Estimates, from a fitted model

Columns: ML-estimated volume per atom [Å³]; ML-estimated energy of formation [eV/at.]; ML-estimated Debye temperature Θ_D [K]; ML-estimated heat conductivity [W/(m K)]
ClSc6Se5 is 20.3, -1.86, 333, 9.5
Ag2Lu is 20.1, -0.29, 232, 75
PtSbTi is 19.29, -0.75, 261, 4.52
In9Mn4Si6Tb is 18.82, -0.17, 324, 8.3
Ca2HO9V3 is 11.71, -2.71, 480, 2.19
CsO5PZr is 15.81, -3.09, 410, 2.21
PrFe0.46Ru0.54AsO is 17.45, -1.94, 318, 2.84
ClLa6N3S4 is 23.1, -2.26, 265, 1.78
F4H5LiN2Sn is 9.16, -1.48, 368, 1.55
Cl10Cs4Ir2O is 30.1, -1.47, 126, 0.57
ILa2Te9V2 is 30.9, -0.86, 163, 0.94
Ni2SiV is 11.58, -0.45, 328, 12.0
GeRuTi is 14.87, -0.70, 404, 5.1
Bi0.4Pb0.6 is 31.4, -0.06, 105, 8.3
H19C20IN2O is 10.53, 0.04, 243, 2.89
Cu4Pb5Sm2 is 22.4, -0.29, 195, 20.4
Ca3H2Se2O10 is 12.88, -2.00, 392, 2.32
ErCrH4C6LiS6 is 17.08, -0.36, 262, 1.98
FeH5C8SeNO2 is 12.74, -0.16, 266, 2.59
Al6F6Li (Pa-3, No. 205) is 12.42, -2.45, 499, 2.87
GaPtCl4 is 25.9, -1.01, 151, 1.74
NiO6Zn2 is 10.32, -0.94, 478, 5.2
B6Fe21Mo2 (Fm-3m, No. 225) is 10.50, -0.15, 504, 9.2
Ga3O2Sc9 is 17.89, -1.35, 426, 11.5